However they are worded, all statements below give machine-learned estimates of the named method's results, not calculations or measurements. Some random noise has been added.

If ML-r2SCAN is used for the B_i defect at the interface that Si(001) forms with Sr (fcc) (remark: an idealized interface), the resulting segregation energy (final minus initial energy as the dopant leaves the semiconductor interior for the best interface site) is -3.0 eV.
With the ML-r2SCAN functional, the interface segregation energy for Be at a site normally held by Si where ErZn12 meets SiGe(110) (remark: an idealized interface) works out to -1.1 eV.
We consider a single B interstitial where Pt3Si meets Ge(001) (remark: an idealized interface), for which the ML-r2SCAN segregation energy is about -4.0 eV.
For an extra N atom between lattice sites at the interface that Si(001) forms with Au3Cu (relaxed from COD 1510492) (remark: an idealized interface), ML-r2SCAN gives the segregation energy per atom (most stable interface position minus a position inside the semiconductor) as -0.9 eV.
The ML-r2SCAN data give the dopant segregation energy for Zn at an interstitial site at the Si(001) face beneath a layer of amorphous Ba0.8La0.2O1.1 (remark: an idealized interface; a learned potential made the glass) as -1.47 eV.
For an interface between Hf3Ge2 (U3Si2 type) and Ge(110) containing a single Pt interstitial (remark: an idealized interface), the segregation energy (minimum dopant energy over interface sites minus its energy within the semiconductor) expected from ML-r2SCAN is about -1.9 eV.
